Surrogate-model predictions

δ-NbN(100)/Pd(111) was studied in estimated r²SCAN+rVV10, where its interface separation energy equals 3.26 J/m². Within estimated r²SCAN+rVV10, HoHg(110)/TiO2(101) (I41/amd) (remark: this method failed a lab check: work of separation) is found to have an interface separation energy of 2.28 J/m². Within estimated r²SCAN+rVV10, Gd2BiO2(001)/Pt(111) is found to have an interface separation energy of 3.99 J/m². F-43m ScAuSn(110) on Fm-3m KCl(100) was studied in estimated r²SCAN+rVV10, where its interface separation energy equals 0.52 J/m².